Estimates, from a fitted model

For each compound: ML-estimated bandgap [eV]; ML-estimated atomic volume [Å³]
GdInSe5Sr2 2.26, 27.8
Hf0.93O1.99S0.01 5.79, 11.42
Ga1.3Sb0.7Se0.15 0.60, 24.6
Fe2H26O2Se2Te24 1.17, 20.7
Pb0.8Sr0.2S 1.19, 26.4
R3m Zn2Al2Se5 2.83, 22.8
Cu3K3S7Zr2 1.62, 21.3
Ge2STe 0.85, 24.0
K2AgIBr2 3.42, 33.9
Y0.08Sc0.92MnO3 (P63cm, no. 185) 1.47, 11.24
LiMg0.85Ca0.15N 3.23, 10.92
Al0.48In0.52P 2.30, 22.8
In0.13Ba0.9Sb0.1Te0.87 1.62, 40.6
SrRu0.03Hf0.97O3 4.08, 13.47
MoO7SZn2 4.35, 13.81
Ge0.19Sn0.81Te 0.31, 31.0